crystal & symmetry & theory & result \\
\hline
ErNi2Ge2 & I4/mmm & ML-r2SCAN & unscreened plasma frequency 5.0 eV \\
Sc6InAg2Ir3 & R-3m & ML-r2SCAN & unscreened plasma frequency 3.9 eV \\
ScZn & P4/mmm & ML-r2SCAN & unscreened plasma frequency 4.6 eV \\
BaInAlGe2 & P3m1 & ML-r2SCAN & unscreened plasma frequency 1.2 eV \\
Hf2TlZnCo2Ni2P4 & Pmmn & ML-r2SCAN & unscreened plasma frequency 2.7 eV \\
Zr6IrMg2 & P-62m & ML-r2SCAN & unscreened plasma frequency 3.0 eV \\
TcOsB4 & P-6m2 & ML-r2SCAN & unscreened plasma frequency 4.6 eV \\
Eu2VO4(SO4) & I-4m2 & ML-r2SCAN & unscreened plasma frequency 0.3 eV \\
Mg4RhPt & P4/mmm & ML-r2SCAN & unscreened plasma frequency 5.3 eV \\
La2Pt5B & I4mm & ML-r2SCAN & unscreened plasma frequency 3.4 eV \\
Zr2AlSn & P21/m & ML-r2SCAN & unscreened plasma frequency 3.5 eV \\
NiZrSe5 & P21/m & ML-r2SCAN & r2SCAN plasma frequency 2.0 eV \\
Sc2Ni2Ag & P4/mbm & ML-r2SCAN & unscreened plasma frequency 4.0 eV \\
NiCuGe2 & Pmma & ML-r2SCAN & unscreened plasma frequency 6.1 eV \\
SrCaRu4As4 & Cmmm & ML-r2SCAN & unscreened plasma frequency 3.2 eV \\
TiIrAl & P-62m & ML-r2SCAN & unscreened plasma frequency 1.7 eV \\
TiCuNi4Ir2 & P1 & ML-r2SCAN & unscreened plasma frequency 3.1 eV \\
Ag3Rh2Zn2 & C2/m & ML-r2SCAN & unscreened plasma frequency 4.4 eV \\
LiHfS2 & Fd-3m & ML-r2SCAN & unscreened plasma frequency 4.0 eV \\
Sb8Zn4Bi & I4/mmm & ML-r2SCAN & unscreened plasma frequency 4.6 eV \\
U4ZnGa3 & Pmm2 & ML-r2SCAN & unscreened plasma frequency 2.0 eV \\
Y12Co5Ga & Immm & ML-r2SCAN & unscreened plasma frequency 1.4 eV \\
La6In2Sb & P-1 & ML-r2SCAN & unscreened plasma frequency 1.6 eV \\
Ca4Ga2Zn3 & C2/m & ML-r2SCAN & unscreened plasma frequency 3.3 eV \\